Estimates for ideal, clean interfaces

crystal; theory; remark; interfacial work of separation [J/m^2]
P63/mmc Ru(0001) on I4/mmm WSi2(101); ML-estimated r2SCAN+rVV10; -; 4.7
YPt2 (110) [Fd-3m]/TiIr3 (110) [Pm-3m]; ML-estimated r2SCAN+rVV10; -; 4.7
Ta4N5 (100) [I4/m]/Bi2O2Se (112) [I4/mmm]; ML-estimated r2SCAN+rVV10; this method failed a lab check: work of separation; 2.1
Mg2Si (110) [Fm-3m]/LaGaO3 (100) [Pnma]; ML-estimated r2SCAN+rVV10; -; 1.6
BeO2H2 (001) [P2_12_12_1]/MgTa2O6 (100) [P4_2/mnm]; ML-estimated r2SCAN+rVV10; -; 1.2
Ca3V2O8 (100) [C2/m]/Tm2O2S (01-11) [P-3m1]; ML-estimated r2SCAN+rVV10; -; 0.9
LiZn (100) [Fd-3m]/YH2 (111) [Fm-3m]; ML-estimated r2SCAN+rVV10; -; 1.3
InPO4 (011) [Cmcm]/CaWO4 (001) [I4_1/a]; ML-estimated r2SCAN+rVV10; -; 1.2